tetragonal CaRhGe in P4/nmm, No. 129 by ML-r2SCAN -> average interband ε₂ between 800 and 2500 nm 16.6
tetragonal La<sub>2</sub>RhPt<sub>3</sub>Fe<sub>4</sub> in P-4m2, No. 115 by ML-r2SCAN -> average interband ε₂ between 800 and 2500 nm 39.3
Sn4Cu in Pnma by ML-r2SCAN -> average interband ε₂ between 800 and 2500 nm 72.3
tetragonal MgAu<sub>2</sub>P<sub>2</sub> in I4/mmm, No. 139 by ML-r2SCAN -> average interband ε₂ between 800 and 2500 nm 11.3
Mg3YTi2O9 in P4/mmm by ML-r2SCAN -> average interband ε₂ between 800 and 2500 nm 1.9
cubic TePu<sub>4</sub>S<sub>8</sub> in F-43m, No. 216 by ML-r2SCAN -> average interband ε₂ between 800 and 2500 nm 9.2
orthorhombic Y<sub>6</sub>ZrCdCoAg<sub>5</sub> in Cmmm, No. 65 by ML-r2SCAN -> average interband ε₂ between 800 and 2500 nm 35.1
tetragonal Ca<sub>5</sub>Cu<sub>2</sub>Zn in I4/mcm, No. 140 by ML-r2SCAN -> average interband ε₂ between 800 and 2500 nm 37.8
tetragonal Ce<sub>4</sub>Zn<sub>7</sub>In in P4mm, No. 99 by ML-r2SCAN -> average interband ε₂ between 800 and 2500 nm 45.4
rhombohedral Sc<sub>2</sub>AgZr<sub>6</sub>Si<sub>4</sub> in R-3m, No. 166 by ML-r2SCAN -> average interband ε₂ between 800 and 2500 nm 34.4
rhombohedral Sc<sub>4</sub>Mn<sub>2</sub>Pd in R-3m, No. 166 by ML-r2SCAN -> average interband ε₂ between 800 and 2500 nm 36.5
monoclinic Rh<sub>3</sub>PtB in C2/c, No. 15 by ML-r2SCAN -> average interband ε₂ between 800 and 2500 nm 75.5
orthorhombic YNiCa<sub>2</sub> in Cmcm, No. 63 by ML-r2SCAN -> average interband ε₂ between 800 and 2500 nm 32.8
PdCa2 in Fm-3m by ML-r2SCAN -> average interband ε₂ between 800 and 2500 nm 33.1
Sr2Cu5Si3 in Ibam by ML-r2SCAN -> average interband ε₂ between 800 and 2500 nm 39.3
Mg5Zn3Fe3Pt in Pnma by ML-r2SCAN -> average interband ε₂ between 800 and 2500 nm 48.7